Estimates, from a fitted model

# ML-estimated longitudinal sound velocity [m/s]; ML-estimated Debye temperature Θ_D [K]; ML-estimated formation enthalpy [eV/atom]; ML-estimated melting point [K]; ML-estimated thermal conductivity λ [W m⁻¹ K⁻¹]
Rb4SiSb2Te6Se: 2365 128 -0.68 814 0.337